Properties predicted by machine learning for materials that may not exist (not simulated directly):

[ML-DFT-r2SCAN] tetragonal GeIrLiN4Si (I-4, #82), (100)-oriented surface: surface energy = 2.0 J/m2